Machine-learning estimates, not calculations

Compound	System	Theory	Result
zincite (ZnO)	Mg on Zn's site next to interstitial F	ML-HSE06	complex binding energy for total charge 0 0.31 eV
Si2N2O	Sn_int in the +2 charge state, orthorhombic	ML-estimated r2SCAN	diffusion barrier 0.92 eV